Task: estimate the ML model of a dielectric-dependent hybrid + spin-orbit coupling result for PbSnO3/Ba0.5Sr0.5Zr0.25Ti0.75O3 on KNbO3(001) (remark: this method failed a lab check).
Answer: hole barrier from PbSnO3 into Ba0.5Sr0.5Zr0.25Ti0.75O3 0.4 eV

Q: What does an ML model of a dielectric-dependent hybrid + spin-orbit coupling give for the PbTiO3/KxNa1−xNbO3 (x = 0.5) heterojunction on BiScO3(001) (remark: this method failed a lab check)?
A: The hole barrier from PbTiO3 into K0.5Na0.5NbO3 is 0.9 eV.